Estimated by a model fitted to DFT

Task: estimate the surrogate r2SCAN+rVV10 result for cubic CaTe(100)/rhombohedral Ca2AsI(10-14).
Answer: work of separation 0.92 J/m²